Estimated by a model fitted to DFT

At the ML-r2SCAN level, Au_i migration in rhombohedral YOF (3+ charge state) shows a migration barrier of 2.06 eV.

According to estimated HSE06, an As-on-O substitution adjacent to a La-on-Cu substitution (As_O–La_Cu) in cubic Cu2O (Pn-3m, cubic) has a binding energy (positive if they attract) (Fermi level at the conduction band's bottom) of 0.44 eV.

According to ML-HSE06, an Y-on-Zn substitution adjacent to a Zn monovacancy (Y_Zn–V_Zn) in wurtzite ZnO (remark: shallow levels aren't counted) has a transition level above valence band (0/-1) of 0.74 eV.

At the ML-estimated HSE06 level, Al on C's site next to interstitial Co in 4H-SiC (P63mc) shows a binding energy (positive if they attract) (Al_C(+1) + Co_i(+2) → Al_C–Co_i(+3)) of 0.47 eV.

At the ML-estimated HSE06 level, Ag on Zn's site next to Hf on Zn's site in ZnTe (F-43m) shows a binding energy (positive if they attract) (between neutral defects) of 1.57 eV.

At the ML-predicted HSE06 level, a substitutional Bi dopant adjacent to a substitutional Si dopant (Bi_C–Si_C) in cubic C (Fd-3m, cubic) shows a binding energy (positive if they attract) (Bi_C(+1) + Si_C(0) → Bi_C–Si_C(+1)) of -1.71 eV.

At the estimated HSE06 level, a Ga-on-B substitution adjacent to a N-on-As substitution (Ga_B–N_As) in c-BAs (remark: shallow levels aren't counted) shows a transition level above valence band (0/-1) of 1.65 eV.

According to surrogate HSE06, As on N's site next to K on Ga's site in wurtzite GaN (P63mc) has a binding energy (positive if they attract) (Fermi level at the valence band's top) of 1.73 eV.

At the ML-predicted HSE06 level, a Re-on-Zr substitution adjacent to a W-on-Hf substitution (Re_Zr–W_Hf) in monoclinic ZrHfO4 (Pc, monoclinic) (an ordered alloy) shows a binding energy (positive if they attract) (Re_Zr(-2) + W_Hf(-2) → Re_Zr–W_Hf(-4)) of 0.29 eV.

At the estimated r2SCAN level, C migration by the interstitial mechanism in GaP (F-43m) (zinc-blende, charge -2) shows a migration barrier of 1.13 eV.

At the ML-estimated HSE06 level, a Ge-on-Hf substitution adjacent to a W-on-Hf substitution (Ge_Hf–W_Hf) in hafnon (HfSiO4) shows a binding energy (positive if they attract) (Ge_Hf(0) + W_Hf(0) → Ge_Hf–W_Hf(0)) of 0.03 eV.

At the surrogate HSE06 level, a Ge-on-La substitution adjacent to a N-on-O substitution (Ge_La–N_O) in hexagonal La2O3 shows a binding energy (positive if they attract) (between neutral defects) of 2.66 eV.

At the ML-predicted HSE06 level, a B-on-Al substitution adjacent to a native O interstitial (B_Al–O_i) in corundum (Al2O3) shows a binding energy (positive if they attract) (Fermi level at the conduction band's bottom) of 0.41 eV.

According to ML-HSE06, interstitial Cr adjacent to interstitial vanadium in monoclinic ZrO2 (remark: shallow levels aren't counted) has a transition level above valence band (+1/0) of 4.09 eV.

According to ML-estimated HSE06, a Bi-on-Ge substitution adjacent to a Ta-on-Si substitution (Bi_Ge–Ta_Si) in zinc-blende SiGe (an ordered alloy) (remark: shallow levels aren't counted) has a transition level above valence band (+1/0) of 0.62 eV.

According to estimated HSE06, a substitutional Ag dopant adjacent to a substitutional C dopant (Ag_Si–C_Si) in diamond cubic Si (Fd-3m, cubic) has a binding energy (positive if they attract) (between neutral defects) of 0.77 eV.

At the estimated HSE06 level, La on Al's site next to Si on Al's site in wurtzite AlN (P63mc) shows a binding energy (positive if they attract) (between neutral defects) of 0.49 eV.

According to ML-predicted HSE06, a S-on-O substitution adjacent to a Te-on-O substitution (S_O–Te_O) in β-Ga2O3 (C2/m, monoclinic) has a binding energy (positive if they attract) (Fermi level at the host's own trapped hole's level) of -2.94 eV.

At the surrogate r2SCAN level, Ru_i migration in zinc-blende ZnS (neutral charge state) shows a migration barrier of 0.96 eV.

At the ML-predicted HSE06 level, a Nb-on-Mg substitution adjacent to a Zn-on-Mg substitution (Nb_Mg–Zn_Mg) in cubic MgO (Fm-3m, cubic) shows a binding energy (positive if they attract) (between neutral defects) of 0.25 eV.

According to estimated HSE06, a Li-on-In substitution adjacent to interstitial vanadium in bixbyite In2O3 has a binding energy (positive if they attract) (Li_In(-2) + vanadium_i(+3) → Li_In–vanadium_i(+1)) of 3.82 eV.

At the estimated HSE06 level, interstitial Li next to interstitial Si in α-quartz SiO2 (P3221) shows a binding energy (positive if they attract) (Li_i(+1) + Si_i(0) → Li_i–Si_i(+1)) of 0.71 eV.

According to ML-predicted HSE06, an As-on-B substitution adjacent to interstitial Na (As_B–Na_i) in hexagonal BN (remark: shallow levels aren't counted) has a transition level above valence band (+3/+2) of 1.15 eV.

According to ML-HSE06, a La-on-Hf substitution adjacent to a W-on-Hf substitution (La_Hf–W_Hf) in polar orthorhombic HfO2 (Pca2_1, orthorhombic) has a binding energy (positive if they attract) (La_Hf(-1) + W_Hf(-6) → La_Hf–W_Hf(-7)) of -0.34 eV.